Estimates, from a fitted model

ML-estimated a lattice parameter [angstroms]
cubic Rb2CaPb (F-43m, No. 216) is 8.8
Lu2Al2O7 (Fd-3m) is 8.4
tetragonal YP2O4 (P42/mnm, No. 136) is 9.4
trigonal CaRuIrO6 (P312, No. 149) is 5.03
tetragonal Y2Ga4NiGe2 (I4/mmm, No. 139) is 4.18
Ca2CoGe1.5Si0.5O7 (P-421m) is 8.0
cubic Sm2Sr2O7 (Fd-3m, No. 227) is 6.9
Na0.71Mg2.05Al4.62Si1.13Ti0.03Fe0.26O12 (P63/m) is 9.4
tetragonal Te2O5F2 (P-421c, No. 114) is 6.17
tetragonal Cs2BaCl4 (P4/mmm, No. 123) is 5.00
hexagonal HfBa (P63/mmc, No. 194) is 4.12
tetragonal Cs2TiTl2Sr4 (P42/mcm, No. 132) is 8.9
Hf2Ho2InBi (I-42d) is 8.0
Li2CoAgF6 (Fm-3m) is 6.22
CsNaO (I4/m) is 5.15
trigonal Dy1.9Sm0.1O2CN2 (P-3m1, No. 164) is 3.95